Estimates from a network trained on simulations (not first-principles results):

Crystal & Space group & Case & Theory & Remark & Result \\
\hline
CsPt9CuSiAs2 & Amm2 & - & ML-r2SCAN & - & r2SCAN plasma frequency 3.20 eV \\
Mn3FeCu14Pt21Au28 & Cm & (001) surface & ML-r2SCAN+rVV10 & - & specific surface energy 1.39 J m⁻² \\
Mo3GaC2 & Imma & - & ML-r2SCAN & - & predicted band gap 0.00 eV \\
LaAg8In3 & R-3 & - & ML-r2SCAN & - & bulk modulus K 82 GPa \\
Rb2SrSnTe4 & I-42m & - & ML-HSE06 & - & predicted band gap 1.72 eV \\
EuGd(AsO4)2 & I-4m2 & - & ML-r2SCAN & - & E_form -2.42 eV atom⁻¹ \\
amorphous Hf0.7Ge0.3O2 on Si & - & - & ML-r2SCAN with hybrid band edges & a learned potential made the glass; this method failed a lab check & conduction band offset (barrier for electrons) 1.35 eV \\
Sr2MgSi2O7 & P2_1/c & - & ML-r2SCAN & - & electron band mass 0.46 m_e \\
MnFeGe2 & P4/mmm & (001)-oriented surface & ML-PBEsol & - & specific surface energy 1.47 J m⁻² \\
AgAu5 & P-62m & - & ML-r2SCAN & - & bulk modulus K 146 GPa \\
Hf5CuNiC2 & Cm & - & ML-r2SCAN & - & shear modulus G 72 GPa \\
amorphous Se52Ta26Y22 oxide & - & - & ML-r2SCAN & a learned potential made the glass & E_form -2.36 eV atom⁻¹ \\
interface between Pt3Nb and a-HfO2 & - & - & ML-r2SCAN & a learned potential made the glass; this method failed a lab check & effective workfunction Φ_eff 4.59 eV \\
Y2CoGa & Fm-3m & - & ML-r2SCAN+rVV10 & - & predicted band gap 0.00 eV \\
amorphous HfO2-doped SiO2 (7 mol% HfO2) & - & - & ML-r2SCAN+rVV10 & a learned potential made the glass & E_form -3.01 eV atom⁻¹ \\
ZnSiP2 & Pna2_1 & substitutional O impurity at the P site (O_P) & ML-r2SCAN with HSE06 band edges & further charges may be stable & (+1/0) level relative to the valence band maximum 1.31 eV \\
yttrium in gold at 850 K & - & - & ML-r2SCAN & - & ΔG_seg (bulk → GB) -0.39 eV \\
Rh2TiBi & P4/mmm & - & ML-r2SCAN & - & E_form -0.47 eV atom⁻¹ \\
ZrAu2AsP & P4/nmm & (111)-oriented surface & ML-r2SCAN+rVV10 & - & specific surface energy 0.78 J m⁻² \\
InxGa1−xSb (x = 0.4375)/AlxGa1−xSb (x = 0.9375) interface, coherently strained to (001)-oriented Zn0.3125Cd0.6875Se & - & - & ML-HSE06 + spin-orbit coupling & this method failed a lab check & valence band lineup (In0.4375Ga0.5625Sb measured from Al0.9375Ga0.0625Sb) 0.56 eV \\
CsSc3O5 & P2_1/m & (102)-oriented surface, from the bulk band edges & ML-r2SCAN & - & ionisation energy 4.98 eV \\
a-Si0.55C0.28N0.12H0.05 (2.811 g/cm3) & - & - & ML-r2SCAN+rVV10 & a learned potential made the glass & E_form -0.06 eV atom⁻¹ \\
Sr on ZnO(10-10) & - & - & ML-r2SCAN & - & energy per unit interface area -4.59 J m⁻² \\
Rb8CaV6O18 & P2_1 & - & ML-PBEsol+U & - & ε∞ 3.34 \\
MgCu3Cl2(OH)6 homobilayer & - & - & ML-r2SCAN+rVV10 & this method failed a lab check & interfacial work of separation 0.740 J m⁻² \\
FrK2CoO2 & I4/mmm & (104)-oriented surface & ML-r2SCAN & - & specific surface energy 0.29 J m⁻² \\
Ta(111)/1L-MoTe2 contact & - & - & ML-r2SCAN+rVV10 with HSE06 band edges & this method failed a lab check & n-type SBH 0.63 eV \\
AgCd2AlSe4 & I-42m & Ag_Cd–Cd_Ag double antisite, charge: 0 & ML-r2SCAN+rVV10 & - & formation energy of a close antisite pair 0.32 eV \\
Zn2TeSe & I-42d & substitutional Cr impurity at the Zn site (Cr_Zn) & ML-HSE06 & further charges may be stable & (+1/0) level relative to the valence band maximum 0.20 eV \\
Re3IrSi4 & P21/c & (001) surface & ML-r2SCAN & - & specific surface energy 2.28 J m⁻² \\
YLu7Ag4Se12 & P-3m1 & - & ML-r2SCAN+rVV10 & - & bulk modulus K 68 GPa \\
NaCaB5O9 & P2_1/c & substitutional Se impurity at the Ca site (Se_Ca) & ML-r2SCAN with HSE06 band edges & further charges may be stable & (+1/0) level relative to the valence band maximum 2.17 eV \\